Rough figures, taken from calculations and perturbed at random

Within approximate HSE06 hybrid DFT, the N_O-Cu_i associate in monoclinic HfO2 is found to have an E_b (positive means attraction) for neutral defects of 4.38 eV. The As_N-Zn_Ga associate in α-GaN was studied in approximate HSE06 hybrid DFT (remark: As_N–Zn_Ga(+3) can rearrange into a lower defect; As_N–Zn_Ga can rearrange into a lower defect), where its E_b (positive means attraction) for E_F at the VBM equals 1.62 eV. As on Si's site next to Ga on Si's site in diamond cubic Si in Fd-3m was studied in approximate HSE06 hybrid DFT, where its E_b (positive means attraction) for (As_Si-Ga_Si)⁰ formed from As_Si⁺ + Ga_Si⁻ equals 0.66 eV. The B_Al-Y_Al associate in wurtzite AlN was studied in approximate HSE06 hybrid DFT, where its E_b (positive means attraction) for neutral defects equals 0.44 eV. Within approximate HSE06 hybrid DFT, the In_Ga-Ga_i associate in β-Ga2O3 is found to have an E_b (positive means attraction) for (In_Ga-Ga_i)⁺ formed from In_Ga⁰ + Ga_i⁺ of 0.29 eV. Within approximate HSE06 hybrid DFT, the C_Al-Ge_Al associate in alpha-Al2O3 in R-3c is found to have an E_b (positive means attraction) for (C_Al-Ge_Al)⁺ formed from C_Al⁰ + Ge_Al⁺ of 1.14 eV. Within approximate HSE06 hybrid DFT, the S_C-Va_C associate in 4H-SiC is found to have an E_b (positive means attraction) for neutral defects of 3.07 eV. The Na_Sr-Nb_Ti associate in tetragonal SrTiO3 was studied in approximate HSE06 hybrid DFT (remark: sensitive to the host's soft mode; the perfect host can distort, which the reference lacks), where its E_b (positive means attraction) for E_F at midgap equals -0.22 eV.